K2PrI5 [Pnma] | ML-r2SCAN+rVV10 (remark: 4f levels left out) | predicted least direct gap slope with log volume: 1.20 eV
SnSeS [P21/c] | ML-r2SCAN+rVV10 | predicted least direct gap slope with log volume: 1.91 eV
C24H16O4 [C2] | ML-r2SCAN+rVV10 | predicted least direct gap slope with log volume: 1.35 eV
C8H8N2Cl2 [C2/m] | ML-r2SCAN+rVV10 | predicted least direct gap slope with log volume: 1.18 eV
Sr4In3O9 [P321] | ML-r2SCAN+U | predicted least direct gap slope with log volume: -1.28 eV
SrPTe [P21/c] | ML-DFT-r2SCAN | predicted least direct gap slope with log volume: 0.74 eV
LiSr2Cl5 [I4/mcm] | ML-r2SCAN+rVV10 | predicted least direct gap slope with log volume: -0.16 eV
Na3WN3 [Cc] | ML-DFT-r2SCAN | predicted least direct gap slope with log volume: -2.29 eV
KSiHS8N2 [Pbcm] | ML-DFT-r2SCAN | predicted least direct gap slope with log volume: 0.89 eV
CeOF [P4/nmm] | ML-r2SCAN+U | predicted least direct gap slope with log volume: 3.00 eV
BaMgB2O5 [P1] | ML-r2SCAN+U | predicted least direct gap slope with log volume: -5.13 eV
BaCa2S3 [P41212] | ML-DFT-r2SCAN | predicted least direct gap slope with log volume: 1.64 eV